{"compound": "glassy Ta–Se–S (38 at.% Ta, 15 at.% Se and 47 at.% S)", "method": "ML-r2SCAN+rVV10", "remark": "a learned potential made the glass", "energy of formation [eV atom⁻¹]": -0.93}
{"compound": "B21H18Na", "space_group": "Cmm2, orthorhombic", "method": "ML-r2SCAN", "bulk modulus B0 [GPa]": 10.8}
{"compound": "P63/mmc Hf(10-11) on Fd-3m ScNi2(100)", "method": "ML-r2SCAN+rVV10", "remark": "this method failed a lab check", "work of separation [J m⁻²]": 4.24}
{"compound": "ZnTa2N4", "space_group": "Ima2", "system": "interstitial N", "method": "ML-DD-RSH-CAM", "remark": "further charges may be stable", "(0/+) donor level above the valence band [eV]": 1.13}
{"compound": "CoGeMgRu(211) surface", "space_group": "F-43m, cubic", "method": "ML-RPBE", "E_surf [J m⁻²]": 1.45}
{"compound": "Mn2Au5Al", "space_group": "P4/mmm", "system": "(112) surface", "method": "ML-r2SCAN+rVV10", "E_surf [J m⁻²]": 1.33}
{"compound": "TaNb2Si3Pt6", "space_group": "Cmcm", "method": "ML-r2SCAN, quasi-harmonic to first order", "r²SCAN orientation-averaged coefficient of linear thermal expansion at 300 K [×10⁻⁶ K⁻¹]": 7.6}
{"compound": "Ga2Mg8Ru", "space_group": "C2/m, monoclinic", "method": "ML-r2SCAN", "modulus of rigidity [GPa]": 28.1}
{"compound": "Ag8Mn4CoSn3Se12S4", "space_group": "Cm", "method": "ML-r2SCAN+rVV10", "modulus of rigidity [GPa]": 12.3}
{"compound": "Sc2Re3N4", "space_group": "P-3m1", "system": "(01-13) surface", "method": "ML-r2SCAN", "E_surf [J m⁻²]": 1.97}
{"compound": "amorphous Ti44Al37Si19 oxide", "method": "ML-r2SCAN", "remark": "a learned potential made the glass", "dielectric constant κ (static)": 12.8}
{"compound": "amorphous Se80Nb20 oxide", "method": "ML-r2SCAN with HSE06's shift", "remark": "a learned potential made the glass; this method failed a lab check", "predicted Tauc gap [eV]": 4.01}
{"compound": "cubic BAs(111)B with a brownmillerite Ba2In2O5(100) overlayer", "method": "ML-r2SCAN+rVV10", "remark": "this method failed a lab check", "work of separation [J m⁻²]": 3.02}
{"compound": "In0.125Ga0.875As/AlAs0.875Sb0.125 on Si0.875Sn0.125(001)", "method": "ML-HSE06 + spin-orbit coupling", "remark": "this method failed a lab check", "ΔEv (first layer relative to the second layer) [eV]": 0.35}
{"compound": "In2O4Zn(001) surface", "space_group": "I4_1/amd, tetragonal", "method": "ML-r2SCAN+U", "ionization energy [eV]": 6.15}
{"compound": "glassy Sn–Ge–As (29 at.% Sn, 56 at.% Ge and 15 at.% As)", "method": "ML-r2SCAN+rVV10", "remark": "a learned potential made the glass", "density (d) [g cm⁻³]": 5.76}